Estimated by a model fitted to DFT

We ran ML-predicted hybrid DFT (HSE06) on Ba on Hf's site next to a vacancy of Hf in monoclinic HfO2 [P21/c] (remark: shallow levels aren't counted) and found that its (2-/4-) charge transition level above the VBM is 2.4 eV. We ran surrogate hybrid DFT (HSE06) on an Al atom occupying a Si lattice site complexed with an Al atom occupying a Si lattice site in 4H-CSi and found that its association energy (positive = bound) for Al_{Si}^1- + Al_{Si}^0 → (Al_{Si}–Al_{Si})^1- is 0.15 eV.